formula	space group	theory	remark	estimated Eg [eV]
PmBi2SI5O	P-1	ML-DFT-HSE06	4f levels left out	2.40
CsNaPbSn	C2/c	ML-DFT-HSE06	-	0.81
Hf2Zr24AgN22	Cc	ML-DFT-HSE06	-	0.00
Cs2Rb2SbAsBr10	I4mm	ML-DFT-HSE06	-	2.48
TlScIn2Cl6	Fm-3m	ML-DFT-HSE06	-	3.96
YTiSn	P4/nmm	ML-DFT-HSE06	-	0.00
Na6Sc2MnS7	R3	ML-DFT-HSE06	-	3.37
K8Pd3H8	C2/m	ML-DFT-HSE06	-	1.61
LiTlF4	I41/a	ML-DFT-HSE06	-	4.64
Mg3Ce2NpN6	C2/m	ML-DFT-HSE06	-	1.79
C35H24N2O14Rh2	P-1	ML-DFT-HSE06	-	2.52
NaMnMoO4F	C2/c	ML-DFT-HSE06	-	3.67